Output of a DFT surrogate for real and hypothetical materials (not simulated directly):

[ML-r²SCAN with HSE06's shift] amorphous 65SiO2-35HfO2 (mol%) (remark: a learned potential made the glass; this method failed a lab check): predicted Eg (Tauc) = 6.20 eV
[ML-r²SCAN+rVV10] magnesium scandium selenide (MgSc2Se4) [Fd-3m], calculated at 300 K: phonon thermal conductivity of the isotopically pure crystal = 7.1 W/m·K
[ML-r²SCAN+rVV10] OGaNb4 [C2/m]: predicted energy band gap = 0.00 eV
[ML-r2SCAN] thallium dihydrogen arsenate (TlH2AsO4) [I-42d]: modulus of rigidity = 9.7 GPa
[ML-r²SCAN+rVV10] SrAgP(10-12)/ScNbO4(010) (remark: this method failed a lab check): W_sep = 0.90 J m⁻²
[ML-r²SCAN with HSE06 band edges] CrGe on 6H-SiC(000-1) (remark: this method failed a lab check): Schottky barrier Φn = 1.30 eV
[ML-r2SCAN] BaIn2O4(0 1 1) slab [Cccm]: VBM depth below vacuum = 5.39 eV
[ML-r²SCAN with hybrid band edges] amorphous Ti0.7Sc0.3Te1.35N0.34 deposited on GaN (remark: a learned potential made the glass; this method failed a lab check): conduction band discontinuity (barrier for electrons) = 0.77 eV
[ML-r2SCAN] La2Au2Ga(0 0 1) slab [P4mm]: electron work function = 2.96 eV
[ML-r²SCAN+D3] a-As66S34 (remark: a learned potential made the glass): predicted bandgap energy with band tails omitted = 1.61 eV
[ML-r²SCAN+rVV10] rhodium metal (Rh) [P6_3/mmc], dilute substitutional Fe atom (Fe_Rh): impurity solution energy relative to its pure element = -0.39 eV
[ML-HSE06 with spin–orbit coupling] junction between GaAs0.5625Sb0.4375 and Hg0.5625Zn0.4375S0.8125Te0.1875, strained to InP (001) (remark: this method failed a lab check): valence band discontinuity ΔEv (positive if higher in GaAs0.5625Sb0.4375) = 0.81 eV
[ML-r²SCAN+rVV10] CaGaAlTe4 [I-4]: compression modulus = 24.3 GPa
[ML-r²SCAN+rVV10] C2SF6 [P21/m]: effective mass of a hole (m*h) = 7.6 m0
[ML-r²SCAN with HSE06's shift] a-Ge39Sb14Ti35In12 (remark: a learned potential made the glass; this method failed a lab check): predicted Eg (Tauc) = 1.69 eV
[ML-r2SCAN] Ga12Al6Ge [R-3]: E_f = 0.12 eV atom⁻¹